Estimates, from a fitted model

For each compound: ML-estimated bulk modulus [GPa]; ML-estimated Debye temperature [kelvin]; ML-estimated thermal conductivity [W/(m K)]; ML-estimated formation enthalpy [eV/atom]; ML-estimated atomic volume [Å³]
Sc0.61Ir2Si1.39 | 239 364 9 -0.93 14.5
SnV4S8 | 77 350 2.0 -1.00 18.1
Zn0.83Be0.17Te | 54 234 5.2 -0.57 27
HfTi3O8 | 178 567 3.1 -3.39 10.8
Mo0.7Rh0.3 | 282 384 19 -0.05 14.9
GaH | 23.9 291 10 0.00 14.3
Zr3Cr2K2O13 | 56 371 2.7 -2.72 15.0
Zn5C6 | 117 450 6.4 0.27 11.6
BAu2 | 159 190 33 0.19 14.0
Ni3TbC6 | 178 510 14 -0.04 10.3
In3Sn3N7 | 153 408 17 0.00 13.4
Zn0.53Fe0.47Se | 54 242 4.3 -0.62 22
C4H7O2P3S | 10.3 259 2.4 -0.25 12.3
PbO1.92S0.08 | 100 235 2.5 -1.07 14.8
Mg3Cl6O22 | 28.0 358 2.6 -0.65 13.2
Hf0.95Zr0.05 | 109 240 23 -0.07 22
Al0.11Fe0.89O2H | 136 583 6.1 -1.58 8.7
CsBaF3 | 36.6 220 1.5 -3.64 24
triclinic Cu3P2S8 (P-1, #2) | 37.7 272 1.9 -0.33 20
Cr2Al2C | 139 579 7.8 -0.19 11.9
NaRu2As2 | 70 265 12 -0.42 17.7
cubic Hg3EuS4 (Pm-3, #200) | 48.2 166 0.8 -0.79 25
PrCO3F | 103 423 2.0 -2.96 12.2
HgMn7BO14 | 159 439 2.8 -1.95 10.4